Approximate values from a learned model for real and hypothetical materials:

- Ca2Rh3Bi4 (Fmmm): ML-r²SCAN+rVV10 ωp 2.7 eV
- BaY2ZrTe6 (P-31m): ML-r²SCAN+rVV10 isotropic average of the lattice thermal conductivity tensor at 300 K without isotopic disorder (phonon Boltzmann equation, r2SCAN meta-GGA) 1.5 W m⁻¹ K⁻¹
- In0.4375Al0.4375Ga0.125Sb/Cd0.875Hg0.125Te interface, strained to In0.125Ga0.875Sb (001): ML-HSE06 with spin–orbit coupling (remark: this method failed a lab check) barrier height for electrons going from the first layer to the second layer -0.4 eV
- Bi (C2/m), dilute Ag solute: ML-r²SCAN+rVV10 impurity solution energy relative to its pure element 0.7 eV
- Bi4Fe3ScSe12 (C2): ML-r²SCAN+U conduction-band effective mass 6 m₀
- Zr(0001) on Li2O(110) (antifluorite structure): ML-r²SCAN+rVV10 (remark: this method failed a lab check) W_sep 1.7 J/m2
- cobalt(III) phosphate (C222_1): ML-r²SCAN+U hole effective mass 5 m₀
- orthorhombic GeS (100) on a cubic ThO2 (111) substrate: ML-r²SCAN+rVV10 (remark: this method failed a lab check) W_sep 0.5 J/m2